Q: What does ML-r2SCAN give for the (110) face of Pb$_6$Cu$_4$Mn (Cm)?
A: The surface energy is 0.47 J/m^2.

Task: estimate the ML-r2SCAN result for the (001) face of cadmium selenite (CdSeO$_3$) (Pnma).
Answer: surface energy 0.40 J/m^2

Task: estimate the ML-r2SCAN result for the (010) face of Sn$_3$AlTi$_3$Ta$_3$Na$_3$ (Pnma).
Answer: surface energy 0.28 J/m^2

Task: estimate the ML-r2SCAN result for the (001) face of FeNi$_2$Ge$_3$ (Cmmm).
Answer: surface energy 1.42 J/m^2

Task: estimate the ML-r²SCAN+rVV10 result for the (100) surface of Mg2SnSiP4 (P21/c).
Answer: surface energy 0.81 J/m^2

Task: estimate the ML-r2SCAN result for the (01$\bar{1}$2) face of Pd$_3$Bi$_4$In$_2$Ba$_9$ (R$\bar{3}$m).
Answer: surface energy 0.46 J/m^2

Task: estimate the ML-r2SCAN result for the (11$\bar{2}$0) face of Ti$_{15}$PtZn$_{16}$O$_{48}$ (R3).
Answer: surface energy 1.36 J/m^2

Task: estimate the ML-r2SCAN result for the (0001) surface of CsZr2S2N (P63/mmc).
Answer: surface energy 0.31 J/m^2